# Machine-learning estimates (not calculations)

formula	symmetry	method	minimum unscreened plasma frequency [eV]
La6SnSe5	R3	ML-r²SCAN+rVV10	3.2
WY2B4	Immm	ML-DFT (r2SCAN)	2.5
Nb5Sn6Ge3As10S3	P6_3/mcm	ML-DFT (r2SCAN)	1.3
Sn3O	R32	ML-DFT (r2SCAN)	1.3
Ca2AgNi3Sn4	P-4m2	ML-DFT (r2SCAN)	3.9
AlMnNi6	P4/mmm	ML-DFT (r2SCAN)	4.9
BaMoCoP2	I-4m2	ML-DFT (r2SCAN)	1.5
Pd7As2Te	I4/mmm	ML-DFT (r2SCAN)	2.7
Ni2CoAu3	Cmmm	ML-DFT (r2SCAN)	4.5
Zr3ScBe2NbB8	Immm	ML-DFT (r2SCAN)	3.4
LaCo3Ga2	P21/c	ML-DFT (r2SCAN)	1.7
MgTe4Ir2Pt4Au3	Immm	ML-DFT (r2SCAN)	2.3
Mg2Nb4Ga3C3	C2/c	ML-DFT (r2SCAN)	1.8
Ho4NbC4	I4/m	ML-DFT (r2SCAN)	2.1
Al5HfGa	P4/mmm	ML-DFT (r2SCAN)	5.7
Ca3ZrAg2	I41/amd	ML-DFT (r2SCAN)	1.7
LaPdGa2Ge	Imm2	ML-DFT (r2SCAN)	3.5
Mo5WRu6	P2/m	ML-DFT (r2SCAN)	4.5
Sr4BiAs2	P-1	ML-r²SCAN+rVV10	1.1
AgCrIO6	P-31c	ML-DFT (r2SCAN)	0.6
CaYPtCu	Amm2	ML-DFT (r2SCAN)	3.2
Y2Hf3Ga6Co13Cu	P-62m	ML-DFT (r2SCAN)	1.5
LaFe4Sb8	R-3m	ML-DFT (r2SCAN)	1.3
Ba4Sr2In	C2/m	ML-DFT (r2SCAN)	1.1
Ni3Zn10	Cm	ML-DFT (r2SCAN)	4.6
Sr2MgScAg2TeSe5	P4mm	ML-r²SCAN+rVV10	0.1
Y2Au2Al	Immm	ML-DFT (r2SCAN)	3.3
YReO2	I4/mmm	ML-DFT (r2SCAN)	0.7
Mn4ScAg5	P4/mmm	ML-DFT (r2SCAN)	3.7
Mg3CuZn2Sn3	P3m1	ML-DFT (r2SCAN)	4.1
AcRhSn4	Cmcm	ML-DFT (r2SCAN)	3.4
Si7Ni4Rh	Pmm2	ML-DFT (r2SCAN)	2.7